Estimates, from a fitted model

K2TeN2 — ML-estimated bandgap: 1.7 electronvolts

Caption: EuFeS₃ unit cell. ML-estimated band gap: 0.45 eV.

One useful number: Sr₃Yb₀.₀₅₃Bi₁.₀₀₇N₀.₉₇O₀.₀₅ has an ML-estimated forbidden gap of 1.00 eV.

The tabulated ML-estimated band gap of SrTeCO₅ is 4.45 eV.